Rough figures, taken from calculations and perturbed at random

With approximate HSE06, we obtain for Sn on In's site next to interstitial H in bixbyite In2O3 (Ia-3) a charge-neutral pair binding energy of -0.95 eV.
Calculations on a boron atom occupying a silicon site next to carbon substituting for nitrogen in beta-Si3N4 (P63/m) with approximate HSE06 yield a fixed-charge binding energy for B_Si(-1) + C_N(0) → B_Si–C_N(-1) of 0.64 eV.
Calculations on substitutional Ti on the Hf site paired with interstitial F at nearest-neighbour distance in monoclinic HfO2 with approximate HSE06 (remark: the host may rearrange around Ti_Hf–F_i(0); Ti_Hf–F_i can rearrange into a lower defect; the host may rearrange around F_i(0); F_i can rearrange into a lower defect) yield a binding energy associated with Ti_Hf(0) + F_i(0) → Ti_Hf–F_i(0) of 0.34 eV.
With approximate HSE06, we obtain for Mg occupying one Si site adjacent to the Sc_Si substitutional defect in 4H-SiC a binding energy with pair and constituents neutral of 0.21 eV.
With approximate HSE06, we obtain for carbon in place of one aluminum atom next to carbon on the oxygen site in corundum (Al2O3) (remark: a level of C_Al–C_O may be missing) a binding energy associated with C_Al(+1) + C_O(+2) → C_Al–C_O(+3) of 4.24 eV.
Calculations on a complex of F at an O site and the Mg vacancy in B1 MgO with approximate HSE06 yield an association energy for F_O(+1) + v_Mg(0) → F_O–v_Mg(+1) of 0.61 eV.
With approximate HSE06, we obtain for one La atom in place of a host Zr atom and substitutional Si on the Zr site on neighbouring sites in monoclinic ZrO2 (remark: the host may rearrange around La_Zr–Si_Zr(+1)) a reaction energy gain for La_Zr(0) + Si_Zr(+1) → La_Zr–Si_Zr(+1) of 0.96 eV.
With approximate HSE06, we obtain for lithium in place of one zinc atom paired with a vacancy on the zinc site in wurtzite ZnO (remark: Li_Zn probably holds its hole too weakly here) a stabilization energy of the pair in Li_Zn(-1) + v_Zn(+1) → Li_Zn–v_Zn(0) of 0.43 eV.